The numbers that follow are not calculations or measurements: all are machine-learned estimates of what the specified method would give. Some random noise has been added.

Evaluating the neutral binding energy (referenced to the two isolated neutral defects, positive if pairing is favoured) for one Pd atom in place of a host Sn atom and a single Au atom replacing Sn side by side in SnO2 (P42/mnm) with surrogate HSE06 gives 0.49 eV.
Note that the surrogate HSE06 pair binding energy (neutral charge states, negative if unbound) for the V_C defect in the first coordination shell of interstitial Fe in SiC (F-43m) is 4.8 eV.
Entry for Mg on the Si sublattice at the boundary between SiGe(001) and a film of Pd3Pb (remark: an idealized interface): surrogate r2SCAN best-site segregation energy = about -2.67 eV.
For a system consisting of a single Co interstitial at the amorphous SiO2/Ge(001) interface (remark: an idealized interface; a learned potential made the glass), the surrogate r2SCAN segregation energy (dopant energy at the best interface site minus that inside the semiconductor) is about -0.17 eV.
Density functional theory with surrogate HSE06 puts the neutral-state binding energy for interstitial Ag immediately neighbouring a single Cr interstitial in bixbyite Sc2O3 at 0.3 eV.
Here the relaxed separation energy per unit area for the Pd(001)-on-tungsten carbide-type MoC(10-10) interface carrying an amount of C equivalent to 1 ML (remark: not checked against measurements) is given by surrogate r2SCAN as about 2.7 J/m2.
Surrogate HSE06 puts the pairwise binding energy for the nearest-neighbour pair of a single La atom replacing Ge and substitutional Na on the Ge site in Ge (remark: all defects neutral) at 2.9 eV.
Note that the surrogate HSE06 interstitial-to-cluster binding energy for the complex formed when an interstitial O atom joins a single Te2V defect in germanium (remark: all defects neutral) is 1.5 eV.
The interfacial segregation energy (energy at the preferred interface site, taking the semiconductor interior as zero) that surrogate r2SCAN assigns to the Sb_Si substitutional defect in the interfacial region of Ta2C/Si(001) (remark: an idealized interface) is -1.05 eV.
System: Nb at an interstitial site and a single Ga atom replacing Si on neighbouring sites in silicon; functional: surrogate HSE06; defect-pair binding energy (all species neutral, positive for attraction): about 1.24 eV.
[surrogate r2SCAN] The segregation energy for Ni at an interstitial site placed at the amorphous Y0.6B0.4O1.5-on-Si(001) interface (remark: an idealized interface; a learned potential made the glass) is -0.3 eV.
Applied to Cu(111) deposited over 4.6 atoms/nm² of O on baddeleyite-type HfO2(-111) (remark: not checked against measurements), surrogate r2SCAN gives the interfacial work of separation as 1.18 J/m².
We consider Si (Fd-3m) containing substitutional Re on the Si site and a substitutional Pt atom as nearest neighbours, for which the surrogate HSE06 binding energy (energy released when two neutral defects form a neutral pair) is about 0.4 eV.
The solute segregation energy (energy with the dopant at its preferred interface site less that with it in the semiconductor) obtained with surrogate r2SCAN for substitutional Bi on the Si site at the Si(111) face beneath a layer of Ga (remark: an idealized interface) is about -1.8 eV.
Within surrogate r2SCAN, the segregation energy (energy change on moving the dopant from inside the semiconductor to its most stable interface site) for one H atom in an interstitial position at the plane of contact between ScGe and Si(001) (remark: an idealized interface) comes to about -1.51 eV.
With exchange and correlation described by surrogate HSE06, the defect-pair binding energy (all species neutral, positive for attraction) for the N vacancy paired with the Ti interstitial at nearest-neighbour distance in bulk hexagonal BN is about 2.8 eV.
For monolayer WSe2 containing the Ag adatom and the Ru_W substitutional defect as nearest neighbours, the binding energy (drop in energy from two distant neutral defects to one neutral pair) at the surrogate HSE06 level of theory is 1.5 eV.
Within the surrogate HSE06 approximation, the total neutral-cluster binding energy for a dopant-vacancy complex of composition B2Bi2V in Si takes the value about 4.9 eV.
